Antimony-site germanium in NiScSb in F-43m was studied in ML-r²SCAN with HSE06 band edges (remark: further charges may be stable), where its acceptor level (0/-) above E_v equals 0.01 eV.
Tellurium-site nitrogen in Ga4HgSb4Te in R3m was studied in ML-HSE06 (remark: further charges may be stable), where its acceptor level (0/-) above E_v equals 0.01 eV.
Within ML-r²SCAN with HSE06 band edges, Cd on B's site in Li3BS3 in Pnma (remark: further charges may be stable) is found to have an acceptor level (0/-) above E_v of 1.73 eV.
A copper vacancy in Cu2BaS2 in P2_1/c was studied in ML-HSE06 (remark: further charges may be stable), where its acceptor level (0/-) above E_v equals 0.04 eV.
Oxygen-site fluorine in Rh2ZnO4 spinel was studied in ML-DD-RSH-CAM (remark: further charges may be stable), where its acceptor level (0/-) above E_v equals 3.32 eV.
Hafnium-site samarium in HfGe2O6 in C2/c was studied in ML-DD-RSH-CAM (remark: further charges may be stable; 4f levels left out), where its acceptor level (0/-) above E_v equals 2.78 eV.
Selenium-site nitrogen in Ba2B4Se13 in P2_1/c was studied in ML-DD-RSH-CAM (remark: further charges may be stable), where its acceptor level (0/-) above E_v equals 1.14 eV.
Selenium-site fluorine in kesterite ZnAg2SiSe4 was studied in ML-HSE06 (remark: further charges may be stable), where its acceptor level (0/-) above E_v equals 1.64 eV.